Learned estimates of DFT results for possibly hypothetical materials (not simulated directly)

manganese [P4₁32, No. 213], Sr as a dilute alloying solute / ML-r²SCAN / solution energy E_sol (elemental solute reference): 3.0 eV
tungsten, Mn as a dilute alloying solute / ML-r²SCAN / solution energy E_sol (elemental solute reference): 0.6 eV
Ir [Fm-3m], dilute Ge solute / ML-r²SCAN / solution energy E_sol (elemental solute reference): 0.5 eV
zirconium [P6₃/mmc, No. 194], S as a dilute alloying solute / ML-r²SCAN / solution energy E_sol (elemental solute reference): -1.3 eV
ruthenium [P6₃/mmc, No. 194], Ti as a dilute alloying solute / ML-r²SCAN / solution energy E_sol (elemental solute reference): -1.1 eV
bcc hafnium, Pd as a dilute alloying solute / ML-r²SCAN / solution energy E_sol (elemental solute reference): -0.7 eV
indium [Im3̄m, No. 229], Al as a dilute alloying solute / ML-r²SCAN / solution energy E_sol (elemental solute reference): 0.5 eV
silicon [I4₁/amd, No. 141], Ti as a dilute alloying solute / ML-r²SCAN / solution energy E_sol (elemental solute reference): 0.0 eV
platinum, Ir as a dilute alloying solute / ML-r²SCAN / solution energy E_sol (elemental solute reference): 0.1 eV
zinc [P4₁32, No. 213], La as a dilute alloying solute / ML-r²SCAN / solution energy E_sol (elemental solute reference): -0.1 eV
gold, Ru as a dilute alloying solute / ML-r²SCAN / solution energy E_sol (elemental solute reference): 1.4 eV
nickel [Pm3̄n, No. 223], Hf as a dilute alloying solute / ML-r²SCAN / solution energy E_sol (elemental solute reference): -1.1 eV
cerium [P6₃/mmc, No. 194], Ti as a dilute alloying solute / ML-r²SCAN / solution energy E_sol (elemental solute reference): 0.7 eV
alpha-tantalum, Si as a dilute alloying solute / ML-r²SCAN / solution energy E_sol (elemental solute reference): -0.7 eV